According to ML-r2SCAN with HSE06 band edges, an interstitial C atom in KNaLaNbO₅ (P4/nmm, no. 129) (under the most favorable growth conditions for the defect) (remark: further charges may be stable) has a defect formation enthalpy with the Fermi energy at midgap of 2.87 eV.
According to ML-r2SCAN with HSE06 band edges, Na on the Cs site in CsO₄F₅ (I4₁/a, no. 88) (under the most favorable growth conditions for the defect) (remark: further charges may be stable) has a defect formation enthalpy with the Fermi energy at midgap of 0.72 eV.
According to ML-r2SCAN with HSE06 band edges, an O vacancy in Sr₃IO₆ (R3̄, no. 148) (under the most favorable growth conditions for the defect) (remark: further charges may be stable) has a defect formation enthalpy with the Fermi energy at midgap of 1.19 eV.
According to an ML model of the study of a defect (r2SCAN+rVV10, against HSE06's band edges), As on the Se site in KNaSe (Pnma, no. 62) (remark: further charges may be stable) has a defect formation energy for a midgap Fermi level, minimized over the allowed atomic chemical potentials of 0.70 eV.
According to ML-r2SCAN with HSE06 band edges, an In vacancy in ZnCu₃InS₄ (Ama2, no. 40) (under the most favorable growth conditions for the defect) (remark: further charges may be stable) has a defect formation enthalpy with the Fermi energy at midgap of 1.41 eV.
According to ML-r2SCAN with HSE06 band edges, a Ge-on-Zn antisite in Zn₃Ag₈Ge₃B₂Se₄S₁₂ (Pc, no. 7) (under the most favorable growth conditions for the defect) (remark: further charges may be stable) has a defect formation enthalpy with the Fermi energy at midgap of 0.90 eV.
According to ML-r2SCAN with HSE06 band edges, a Sb-on-Mg antisite in trirutile magnesium antimonate (under the most favorable growth conditions for the defect) (remark: further charges may be stable) has a defect formation enthalpy with the Fermi energy at midgap of -1.45 eV.
According to ML-r2SCAN+rVV10 with HSE06 band edges, Mg on the Ge site in germanium monoxide (Pca2₁, no. 29) (under the most favorable growth conditions for the defect) (remark: further charges may be stable) has a defect formation enthalpy with the Fermi energy at midgap of 1.31 eV.